Surrogate-model predictions

Calculations on Pm-3m ScPt(110) on Imm2 SrSi6N8(100) with estimated r2SCAN+rVV10 (remark: this method failed a lab check: work of separation) yield an ideal work of separation of 2.29 J m-2.
Calculations on fcc Au (111)/L10 NbIr (100) with estimated r2SCAN+rVV10 yield an ideal work of separation of 3.68 J m-2.
Calculations on tetragonal Ir3Si (101)/rhombohedral Al2O3 (01-12) with estimated r2SCAN+rVV10 (remark: this method failed a lab check: work of separation) yield an ideal work of separation of 1.72 J m-2.
With estimated r2SCAN+rVV10, we obtain for a CuAu (101)/AlF3 (01−12) stack (remark: this method failed a lab check: a work of adhesion's change between two substrates) an ideal work of separation of 0.45 J m-2.
With estimated r2SCAN+rVV10, we obtain for cubic Co2MnSi (111)/orthorhombic AuSn4 (001) an ideal work of separation of 3.04 J m-2.
With estimated r2SCAN+rVV10, we obtain for tetragonal CuAl2 (101)/stannite Cu2CdGeTe4 (103) (remark: this method failed a lab check: work of separation) an ideal work of separation of 1.4 J m-2.
With estimated r2SCAN+rVV10, we obtain for tetragonal Ta2Ni (110)/tetragonal Ta5Si3 (110) an ideal work of separation of 5.08 J m-2.
With estimated r2SCAN+rVV10, we obtain for cubic Si (100)/fergusonite GdNbO4 (010) an ideal work of separation of 1.11 J m-2.
Calculations on MAX-phase Ti2GaN (0001)/cubic ZnS (111)A with estimated r2SCAN+rVV10 (remark: this method failed a lab check: work of separation) yield an ideal work of separation of 2.72 J m-2.
With estimated r2SCAN+rVV10, we obtain for cubic BaF2 (110)/cubic NaF (100) an ideal work of separation of 0.45 J m-2.
Calculations on Fd-3m ZrMo2(111) on C2/c CaAl4O7(100) with estimated r2SCAN+rVV10 (remark: this method failed a lab check: work of separation) yield an ideal work of separation of 1.91 J m-2.
With estimated r2SCAN+rVV10, we obtain for tetragonal Nb5Te4 (110)/tetragonal Ni2B (110) an ideal work of separation of 2.12 J m-2.
Calculations on C15 NdPt2 (110)/orthorhombic Bi2SiO5 (110) with estimated r2SCAN+rVV10 (remark: this method failed a lab check: work of separation) yield an ideal work of separation of 2.52 J m-2.
With estimated r2SCAN+rVV10, we obtain for a Tl (0001)/N-terminated tungsten carbide-type TaN (0001) stack (remark: this method has passed no lab check, and failed one on pairs that react) an ideal work of separation of 1.61 J m-2.
Calculations on hexagonal Tb (10-10)/hexagonal Mg (0001) with estimated r2SCAN+rVV10 yield an ideal work of separation of 1.73 J m-2.
Calculations on cubic Ta3Al2C (110)/pyrochlore Gd2Sn2O7 (110) with estimated r2SCAN+rVV10 (remark: this method failed a lab check: work of separation) yield an ideal work of separation of 2.06 J m-2.
Calculations on δ-NbN (100)/tetragonal MoSi2 (110) with estimated r2SCAN+rVV10 yield an ideal work of separation of 2.63 J m-2.
Calculations on β-Ta2N (10-10)/rhombohedral BaSnF6 (01-12) with estimated r2SCAN+rVV10 (remark: this method failed a lab check: work of separation) yield an ideal work of separation of 1.76 J m-2.
With estimated r2SCAN+rVV10, we obtain for fcc Ag (111)/orthorhombic Mo2C (010) an ideal work of separation of 2.76 J m-2.
With estimated r2SCAN+rVV10, we obtain for cubic LaPb3 (100)/orthorhombic TlI (001) (remark: this method failed a lab check: work of separation) an ideal work of separation of 0.7 J m-2.
Calculations on cubic TiIr3 (100)/hexagonal CuS (0001) with estimated r2SCAN+rVV10 yield an ideal work of separation of 3.36 J m-2.
With estimated r2SCAN+rVV10, we obtain for a Co (0001)/Mo-terminated Mo3Si (110) stack (remark: this method has passed no lab check, and failed one on pairs that react) an ideal work of separation of 4.44 J m-2.
With estimated r2SCAN+rVV10, we obtain for cubic AlAs (110)/orthorhombic SrHfO3 (010) an ideal work of separation of 1.4 J m-2.
With estimated r2SCAN+rVV10, we obtain for a Cd (0001)/AlF3 (11−20) stack (remark: this method failed a lab check: a work of adhesion's change between two substrates) an ideal work of separation of 0.25 J m-2.